Machine-learning estimates, not calculations

- Hf0.5Zr0.5O2 in hafnia's polar orthorhombic form, with Hf and Zr in alternate (001) planes, complex of the Ag_Zr substitutional defect and substitutional Ta on the Hf site at nearest-neighbour separation: ML-HSE06 binding energy for all-neutral constituents 4.18 eV
- tetragonal GeO2, W replacing a Ge atom next to an O vacancy: ML-predicted HSE06 complex binding energy for total charge +1 1.19 eV
- hexagonal BN, substitutional boron on the nitrogen sublattice next to a Cr_i interstitial: ML-predicted HSE06 binding energy of the pair in charge state +2 2.28 eV
- bixbyite In2O3, S on O's site next to Zn on In's site: surrogate HSE06 binding energy (positive if they attract) (S_O(0) + Zn_In(-1) → S_O–Zn_In(-1)) 0.66 eV
- cubic CdTe, Mn on the Cd site paired with an extra, interstitial Ni atom: ML-HSE06 stabilization energy of the pair in Mn_Cd(0) + Ni_i(0) → Mn_Cd–Ni_i(0) 0.3 eV
- wurtzite ZnO [P63mc], iron substituting for zinc next to an extra, interstitial nickel atom: ML-estimated HSE06 defect-pair binding energy for Fe_Zn(0) + Ni_i(0) → Fe_Zn–Ni_i(0) 0.37 eV
- cubic Y2O3, complex of zinc in place of one yttrium atom and a carbon atom at an interstitial site: estimated HSE06 binding energy (attraction positive) for Zn_Y(-1) + C_i(0) → Zn_Y–C_i(-1) 1.19 eV
- wurtzite GaN [P63mc], nearest-neighbor pair of interstitial nitrogen and strontium substituting for gallium: ML-estimated HSE06 E_B (neutral) 2.15 eV
- 3C-SiC [F-43m], Al on the Si site paired with an Al_Si substitution: estimated HSE06 energy lowering upon pairing, Al_Si(-1) + Al_Si(0) → Al_Si–Al_Si(-1) 0.12 eV
- MgO [Fm-3m], vacancy of O next to a vacancy of O: ML-estimated HSE06 energy lowering upon pairing, v_O(+2) + v_O(+2) → v_O–v_O(+4) -1.38 eV
- Si2N2O [Cmc21], Ge substituting for Si and the Al-on-Si substitution on neighbouring sites: ML-HSE06 binding energy (Fermi level at mid-gap) 0.04 eV
- rutile TiO2 [P42/mnm], As_O-Zr_Ti complex: ML-HSE06 stabilization energy of the pair in As_O(+3) + Zr_Ti(0) → As_O–Zr_Ti(+3) -0.01 eV
- wurtzite AlN [P63mc], complex of one Cl atom in place of a host N atom and the Ti-on-Al substitution at nearest-neighbour separation: ML-HSE06 binding energy when E_F lies at the conduction band's bottom 1.07 eV
- zinc-blende InP [F-43m], Ag on In's site next to Ga on P's site: ML-estimated HSE06 binding energy with pair and constituents neutral 1.81 eV
- monoclinic HfO2 [P21/c], Cd in place of one Hf atom paired with a H interstitial: ML-predicted HSE06 defect-pair binding energy for Cd_Hf(0) + H_i(+1) → Cd_Hf–H_i(+1) 0.46 eV
- InGaZnO4 [P2/m], nearest-neighbour configuration of one Zr atom in place of a host Zn atom and a single Cd atom replacing In, an ordered alloy: ML-predicted HSE06 binding energy (positive if they attract) (Cd_In(0) + Zr_Zn(+2) → Cd_In–Zr_Zn(+2)) 0.17 eV
- 2H-MoS2 [P63/mmc], single Sb atom replacing Mo immediately neighbouring the O-on-S substitution: ML-estimated HSE06 binding energy for all-neutral constituents 0.22 eV
- β-Ga2O3, Br-on-O substitution with substitutional Sc on the Ga site as its nearest neighbour: ML-predicted HSE06 binding energy (positive if they attract) (Fermi level at the host's own trapped hole's level) -0.11 eV
- bulk 2H-WS2, magnesium at a tungsten site paired with an extra, interstitial nitrogen atom: surrogate HSE06 binding energy of the pair in charge state -1 1.73 eV
- low quartz (SiO2), F_O-Sr_Si pair: estimated HSE06 binding energy for F_O(+1) + Sr_Si(+1) → F_O–Sr_Si(+2) 1.67 eV
- CuAu-type InGaAs2, Al at a site normally held by In and a single Nb atom replacing In on neighbouring sites, an ordered alloy: ML-predicted HSE06 binding energy with pair and constituents neutral -0.02 eV
- A-type La2O3, complex of S at an O site and interstitial Co: ML-estimated HSE06 binding energy for S_O(0) + Co_i(+1) → S_O–Co_i(+1) 0.37 eV
- C [Fd-3m], nearest-neighbor pair of a Be interstitial and Pd on the C site: ML-estimated HSE06 stabilization energy of the pair in Pd_C(-1) + Be_i(+1) → Pd_C–Be_i(0) 3.05 eV
- θ-Al2O3, B_Al-V_Al complex: ML-predicted HSE06 energy gain upon B_Al(0) + v_Al(+1) → B_Al–v_Al(+1) 0.29 eV